ML-r2SCAN meta-GGA predicts that a (211) slab of MgVIn6Fe4Co4 in #121 has a work function of 4.16 eV.
ML-r2SCAN meta-GGA predicts that a (11-21) slab of Pb3Zr2TiO9 in #156 has a γ_surf of 1.01 J m-2.
ML-r2SCAN+rVV10 predicts that Li3CaCuTe3 in #160 has an E_form of -1.12 eV/atom.
ML-r2SCAN meta-GGA predicts that Mg in the Ti matrix (T = 650 K) has a ΔG_seg (bulk → GB) of -0.17 eV.
ML-r2SCAN meta-GGA predicts that Ba8Rh3Ag2 in #12 has a Drude plasma frequency calculated with r2SCAN of 1.80 eV.
ML-r2SCAN meta-GGA gives Nb and Sc on each other's sites in ScNb2Er6 in P21/c (charge: 0) a site-exchange energy for two neighboring atoms of 0.37 eV.
ML-r2SCAN meta-GGA gives the (102) surface of LiCa2ReN4 in P21/m (from the bulk band edges) an E_vac − E_VBM of 3.60 eV.
ML-r2SCAN+rVV10 gives CaTe (100) (Fm-3m) with a Pd (100) (Fm-3m) overlayer (remark: this method failed a lab check) an ideal work of separation of 1.86 J m-2.
ML-r2SCAN meta-GGA gives Zr3RuB4 in #47 an intraband plasma frequency of 3.29 eV.
ML-HSE06 hybrid DFT predicts that Al4Ta12O35S in Cm has an E_form of -2.89 eV/atom.
ML-r2SCAN+rVV10 gives LaInPdS5 in #13 an estimated VBM–CBM gap of 0.43 eV.
ML-r2SCAN+rVV10 with HSE06 band edges predicts that YH2 (111) (Fm-3m) deposited on ZrO2 (001) (P4_2/nmc) (remark: this method failed a lab check) has an electron injection barrier of 0.78 eV.
an ML model of the study of adsorption in HSE06 (starting from r2SCAN's structures) predicts that a (131) slab of CuPt4 in #63 has an OH adsorption energy (HSE06) of 0.58 eV.
ML-RPBE gives a (010) slab of Sr2Sc2Se5 in #36 a RPBE-calculated oxygen adsorption energy ΔE_O* of 0.55 eV.
an ML model of a dielectric-dependent hybrid + spin-orbit coupling predicts that the β-(Al0.75In0.25)2O3/β-Ga2O3 heterojunction, pseudomorphic on β-Al1.25Ga0.75O3(010) (remark: this method failed a lab check) has a VBO (β-Al1.5In0.5O3 relative to β-Ga2O3) of -0.17 eV.
ML-r2SCAN+rVV10 predicts that Fm-3m ErSb(100) on P63/mmc Ti(10-10) (remark: this method failed a lab check) has an ideal work of separation of 2.37 J m-2.